- a-CaHfO3 on 4H-SiC: ML-r2SCAN with hybrid band edges (remark: a learned potential made the glass; this method failed a lab check) CBO (CaHfO3 relative to 4H-SiC) 0.29 eV
- a-Ta0.9Am0.1O2.4 on GaN: ML-r2SCAN with hybrid band edges (remark: a learned potential made the glass; this method failed a lab check) CBO (Ta0.9Am0.1O2.4 relative to GaN) 1.28 eV
- a-Tb0.6Mg0.4O1.6 on 4H-SiC: ML-r2SCAN with hybrid band edges (remark: a learned potential made the glass; this method failed a lab check; 4f levels left out) CBO (Tb0.6Mg0.4O1.6 relative to 4H-SiC) 0.10 eV
- a-Mg0.6Er0.4O1.03N0.11 on InP: ML-r2SCAN with hybrid band edges (remark: a learned potential made the glass; this method failed a lab check; 4f levels left out) CBO (Mg0.6Er0.4O1.03N0.11 relative to InP) 2.01 eV
- amorphous Al0.9Ho0.1O0.91N0.39 on Ga2AsP: ML-r2SCAN with hybrid band edges (remark: a learned potential made the glass; this method failed a lab check; 4f levels left out) CBO (Al0.9Ho0.1O0.91N0.39 relative to Ga2AsP) 1.46 eV
- a-Ba0.5Nb0.5O1.5N0.17 on single-layer MoS2: ML-r2SCAN with hybrid band edges (remark: a learned potential made the glass; this method failed a lab check) CBO (Ba0.5Nb0.5O1.5N0.17 relative to MoS2) 2.77 eV
- a-Si0.9Er0.1O1.67N0.19 on Si: ML-r2SCAN with hybrid band edges (remark: a learned potential made the glass; this method failed a lab check; 4f levels left out) CBO (Si0.9Er0.1O1.67N0.19 relative to Si) 2.62 eV
- amorphous HoPrO3 on monolayer WS2: ML-r2SCAN with hybrid band edges (remark: a learned potential made the glass; this method failed a lab check; 4f levels left out) CBO (HoPrO3 relative to WS2) 3.18 eV
- amorphous Y0.7Nb0.3O1.8 on monolayer MoS2: ML-r2SCAN with hybrid band edges (remark: a learned potential made the glass; this method failed a lab check) CBO (Y0.7Nb0.3O1.8 relative to MoS2) 2.53 eV
- a-Lu0.9Y0.1O1.09N0.27 on 4H-SiC: ML-r2SCAN with hybrid band edges (remark: a learned potential made the glass; this method failed a lab check) CBO (Lu0.9Y0.1O1.09N0.27 relative to 4H-SiC) -0.20 eV
- a-Ca0.7Sc0.3O1.15 on Si: ML-r2SCAN with hybrid band edges (remark: a learned potential made the glass; this method failed a lab check) CBO (Ca0.7Sc0.3O1.15 relative to Si) 1.40 eV
- a-Si0.7Zr0.3O1.45N0.36 on GaN: ML-r2SCAN with hybrid band edges (remark: a learned potential made the glass; this method failed a lab check) CBO (Si0.7Zr0.3O1.45N0.36 relative to GaN) 2.55 eV